Learned estimates of DFT results (not calculations):

When trigonal SrMg2Bi2 (10-11)/rhombohedral Al2O3 (0001) is calculated with ML-r²SCAN+rVV10 (remark: this method failed a lab check), the work of separation is 1.7 J/m².
When V3Ir on an a-HfSiO4 substrate, with 2 interfacial O atoms per nm² is calculated with ML-r2SCAN meta-GGA (remark: a learned potential made the glass; this method failed a lab check), the effective work function is 4.4 eV.
When Ni2PtIn (space group P4/nmm) is calculated with ML-r2SCAN meta-GGA, the plasma frequency is 4.8 eV.
We ran ML-r²SCAN+rVV10 on the dilute limit of Fe doping in antimony (Sb) (space group R-3m, rhombohedral) and found that its heat of solution from its element is 1.7 eV.
We ran ML-HSE06 hybrid DFT on amorphous As33Si13S25Te29 (remark: a learned potential made the glass) and found that its predicted gap without tail states is 1.9 eV.
We ran ML-r2SCAN meta-GGA on the dilute limit of In doping in fcc rhodium metal and found that its heat of solution from its element is -0.4 eV.
We ran ML-HSE06 hybrid DFT on SrTi(BO3)2 (space group R-3) and found that its predicted band gap is 4.6 eV.
When a neutral missing tellurium atom (v_Te) in Ca4LaAsTe4 (space group I4/m, tetragonal) (μ_Te at the Te-rich limit) is calculated with ML-r²SCAN+rVV10, the formation energy is 4.4 eV.
We ran ML-HSE06 hybrid DFT on BaSc2Te4(100) surface (space group Pnma, orthorhombic) (from the bulk band edges) and found that its ionization potential is 4.1 eV.
When a neutral missing silver atom (v_Ag) in LiAgLa2S4 (space group I-4, tetragonal) (μ_Ag at the Ag-rich limit) is calculated with ML-r²SCAN+rVV10, the formation energy is 1.0 eV.
We ran ML-r²SCAN, quasi-harmonic to first order on Y4Co2Mo2PdPt3 (space group Pmm2) and found that its mean linear thermal expansion at 300 K by r2SCAN is 9 10⁻⁶/K.
We ran ML-HSE06 hybrid DFT on a neutral O vacancy in Li3Ba2PO6 (space group C2/m) (O-rich) and found that its formation energy is 5.5 eV.